# Properties predicted by machine learning for known or invented materials (not simulated directly)

ML-r²SCAN+rVV10 predicts that AsCuTe$_{2}$ (space group Cc, no. 9) (remark: without LO-TO splitting) has a highest zone-center phonon frequency of 211 cm⁻¹.
ML-HSE06 predicts that As$_{28}$Ca$_{2}$Fe$_{8}$V$_{3}$ (space group P$\bar{6}$m2, no. 187) has a formation energy of -0.29 eV per atom.
ML-r²SCAN+U and HSE06 predicts that MnO$_{6}$Se$_{2}$ (space group P2$_{1}$/c, no. 14) has a static dielectric constant of 9.5.
ML-r²SCAN gives Ir on a 3C-SiC(110) substrate an interface energy of 1.45 J/m².
ML-r²SCAN+rVV10 with HSE06 band edges gives LiBr(100) (Fm$\bar{3}$m)/SiO$_{2}$(001) (I$\bar{4}$2d) a valence offset (film less substrate) of 2.61 eV.
ML-r²SCAN+rVV10 predicts that I4/mmm Hf3Te2(001) on P-3m1 Ta2C(0001) (remark: this method failed a lab check) has a work of separation of 1.87 J/m².
ML-r²SCAN gives CrAgPd2 (space group I-4m2) a formation energy of -0.10 eV per atom.
ML-r²SCAN gives the (321) surface plane of As$_{8}$Fe$_{4}$U (space group I4/mmm, no. 139) a surface energy of 0.92 J/m².
ML-r²SCAN+U predicts that As$_{3}$Fe$_{3}$O$_{12}$V (space group P4$_{2}$nm, no. 102) (at 300 K) has an isotopically pure lattice thermal conductivity of 5.1 W/(m K).
ML-r²SCAN with HSE06 band edges gives Mo$_{2}$S$_{3}$ on a ZnO(10$\bar{1}$0) substrate (remark: this method failed a lab check) an electron barrier of 0.42 eV.
ML-r²SCAN and r²SCAN+rVV10 gives Ba$_{3}$In$_{2}$O$_{4}$S$_{3}$Sr (space group P$\bar{3}$m1, no. 164) a static dielectric constant of 12.6.
ML-r²SCAN gives the (11$\bar{1}$) surface plane of Mg$_{3}$N$_{10}$Si$_{5}$Zn$_{2}$ (space group P1, no. 1) a surface energy of 2.16 J/m².
ML-HSE06 with spin–orbit coupling predicts that the interface of GaSb$_{0.75}$As$_{0.25}$ with GaSb$_{0.9375}$As$_{0.0625}$, (001) orientation, at the in-plane lattice constant of In$_{0.0625}$Al$_{0.9375}$As (remark: this method failed a lab check) has an electron barrier from the first layer into the second of 0.00 eV.
ML-r²SCAN+rVV10 predicts that GaP(111)B (F$\bar{4}$3m) with a LuN(100) (Fm$\bar{3}$m) overlayer (remark: this method failed a lab check) has a work of separation of 1.37 J/m².
an ML model of the study of a defect (r²SCAN, against HSE06's band edges, with one trapped carrier's self-interaction removed) predicts that the Ta$_{Hf}$ defect in HfO$_{2}$ (space group P2$_{1}$/c, no. 14) (remark: further charges may be stable) has a defect's formation energy in mid-gap, under the growth that favours it of -0.66 eV.
ML-RPBE gives the (100) surface plane of MnSi (space group P2$_{1}$3, no. 198) an adsorption energy of Cl by RPBE of -1.12 eV.
ML-r²SCAN+rVV10 gives Be$_{4}$Mg$_{8}$O$_{3}$Se$_{9}$ (space group P2$_{1}$/c, no. 14) a mean lattice thermal conductivity with one isotope of each element at 300 K by the Boltzmann equation in r2SCAN of 3.04 W/(m K).
ML-r²SCAN predicts that NaPr(SeO4)2 (space group No. 2) has an electronic permittivity of 2.95.
ML-DD-r²SCANH with spin-orbit coupling predicts that AsIn$_{3}$Te$_{3}$ (space group R3m, no. 160) has a predicted band gap of 0.79 eV.
ML-r²SCAN predicts that Zn3Cu on amorphous SiO2 (remark: a learned potential made the glass) has a unrelaxed work of separation of 0.15 J/m².
ML-r²SCAN with hybrid band edges predicts that the interface between Si$_{0.7}$Mg$_{0.3}$O$_{1.7}$ and ML WSe$_{2}$ (remark: a learned potential made the glass; this method failed a lab check) has an electron barrier of 2.09 eV.
an ML model of a dielectric-dependent hybrid with spin–orbit coupling predicts that the interface of β-Sc$_{2}$O$_{3}$ with β-Al$_{1.5}$In$_{0.25}$Ga$_{0.25}$O$_{3}$, (010) orientation, at the in-plane lattice constant of β-Ga$_{2}$O$_{3}$ (remark: this method failed a lab check) has an electron barrier from the first layer into the second of -0.37 eV.
ML-r²SCAN+rVV10 gives bilayer HfNF (remark: this method failed a lab check) a work of separation of 0.400 J/m².
ML-r²SCAN+rVV10 with HSE06 band edges predicts that CdS(100) (F$\bar{4}$3m)/GdGaO$_{3}$(001) (Pnma) (remark: 4f levels left out) has a valence offset (film less substrate) of 1.40 eV.
ML-r²SCAN gives Al/Mo site exchange in Al$_{3}$MoSc$_{3}$Si$_{2}$ (space group P$\bar{6}$2m, no. 189) (charge: 0) an energy to exchange two nearby atoms of 1.31 eV.
ML-r²SCAN with HSE06 band edges gives Cu vacancy in CuHg2GaS4 (space group I-42m) (in the growth that favours it most) (remark: further charges may be stable) a formation energy with Fermi level in mid gap of 0.41 eV.
ML-r²SCAN and HSE06 gives Ba$_{8}$O$_{48}$Ta$_{14}$TcW (space group P312, no. 149) an electronic permittivity of 3.61.
ML-DD-r²SCANH with spin-orbit coupling predicts that U2MoO9 (space group P21/m) has a predicted band gap of 4.49 eV.
ML-r²SCAN+rVV10 with HSE06 band edges predicts that the AuSn$_{4}$(001) (Ccce)/GeSe(100) (Pnma) interface (remark: this method failed a lab check) has an electron barrier of 0.70 eV.
ML-r²SCAN+rVV10 predicts that C$_{3}$H$_{9}$Li$_{2}$NO$_{7}$Mo (space group P$\bar{1}$, no. 2) has a hole mass of 21.6 m_e.
ML-r²SCAN predicts that Ti$_{3}$Pd$_{5}$ on a CdZnTe$_{2}$(110) substrate has an interface energy of 0.50 J/m².
ML-r²SCAN with HSE06 band edges predicts that CrSi on a Si(001) substrate, with S segregated at the interface (remark: this method failed a lab check) has an electron barrier of 0.53 eV.